crystal & functional & remark & conduction band offset (insulator relative to the semiconductor) [eV] \\
\hline
amorphous TiPuO$_4$/Ge$_7$Sn interface & ML-r2SCAN with hybrid band edges & a learned potential made the glass; this method failed a lab check & 1.82 \\
amorphous Sc$_{0.8}$Zn$_{0.2}$O$_{1.4}$/Si$_3$Ge interface & ML-r2SCAN with hybrid band edges & a learned potential made the glass; this method failed a lab check & 1.70 \\